# Machine-learning estimates for possibly hypothetical materials (not first-principles results)

When dilute-limit P incorporation in tungsten (W) is calculated with ML-DFT-r2SCAN, the enthalpy of solution from the pure element is 1.39 eV. We ran ML-DFT-r2SCAN on Au3PdLa2 in Pmm2 (remark: without LO-TO splitting) and found that its highest optical phonon frequency at Γ is 153 cm⁻¹. When a-Ti0.78Zr0.14Ta0.08 is calculated with ML-DFT-r2SCAN (remark: a learned potential made the glass), the formation energy per atom is 0.14 eV/atom. When BiSn2Ba5 in I4/mcm is calculated with ML-DFT-r2SCAN, the shear modulus G is 15.5 GPa. When Mn4Mg3YC8 in Amm2 is calculated with ML-DFT-r2SCAN, the Drude plasma energy ħΩ_p is 2.02 eV. When AlCoS3 in P-1 is calculated with ML-G0W0 with spin-orbit coupling, the predicted VBM–CBM gap is 1.35 eV. When Bi2Sr4O in I4/mmm is calculated with ML-r2SCAN+rVV10, the predicted VBM–CBM gap is 1.22 eV. When the Sb_Na + Na_Sb antisite pair in NaSbSeS in R3m (charge: 0) is calculated with ML-DFT-r2SCAN, the ΔE for site exchange of a nearby atom pair is 0.62 eV. We ran ML-DFT-HSE06 on the (601) face of Ba2CuV2O8 in C2/m (from the bulk band edges) and found that its VBM depth below vacuum is 7.44 eV. When TiScSrN in Immm is calculated with ML-r2SCAN+rVV10, the predicted VBM–CBM gap is 0.00 eV. When the In0.125Al0.375Ga0.5N/AlGaN (Al fraction 0.5625) heterojunction (substrate: GaN(0001)) is calculated with ML-HSE06 + SOC (remark: this method failed a lab check), the VBO (In0.125Al0.375Ga0.5N − Al0.5625Ga0.4375N) is 0.24 eV. When the β-AlGaO3/β-Al1.5In0.25Ga0.25O3 heterojunction (substrate: β-AlGaO3(010)) is calculated with an ML model of a dielectric-dependent hybrid + SOC (remark: this method failed a lab check), the CBO (β-Al1.5In0.25Ga0.25O3 − β-AlGaO3) is -0.19 eV. When the point defect H_i in Hf5Ge2Si3O20 in I-4 is calculated with an ML model of the study of a defect (r2SCAN, against HSE06's band edges) (remark: further charges may be stable), the mid-gap defect formation energy in the most favourable chemical-potential limit is 1.31 eV. When crystalline Cr3V on amorphous HfSiO4 is calculated with ML-DFT-r2SCAN (remark: a learned potential made the glass), the unrelaxed Wad is 2.37 J m⁻². We ran ML-r2SCAN+rVV10 on C13H9FN2 in P-1 and found that its hole effective mass mp* is 6.9 m₀. We ran an ML model of a dielectric-dependent hybrid + SOC on the BaTiO3/NaSbO3 heterojunction (substrate: SrTiO3(001)) (remark: this method failed a lab check) and found that its VBO (BaTiO3 − NaSbO3) is 1.14 eV.